Surrogate-model predictions

formula	space group	case	method	result
diamond-cubic Ge	Fd-3m	Ag at a Ge site paired with a Ni_i interstitial	surrogate HSE06	complex binding energy, Ag_Ge(0) + Ni_i(0) → Ag_Ge–Ni_i(0) 0.79 eV
wurtzite ZnO	-	Zn_i defect as a nearest neighbour of Zr occupying one Zn site	surrogate HSE06	binding energy (positive if they attract) (Fermi level at mid-gap) -1.74 eV
HfO2	-	Be_Hf + V_Hf complex carrying total charge -6, polar orthorhombic	ML-estimated r2SCAN	rate-limiting migration barrier 1.91 eV
Si	-	defect pair of a vanadium interstitial defect and a substitutional Se atom	ML-predicted DFT-HSE06	pair binding energy ((Se_{Si}-vanadium_{i})^2+ from Se_{Si}^+ + vanadium_{i}^+, energy cost of separating the pair) 0.45 eV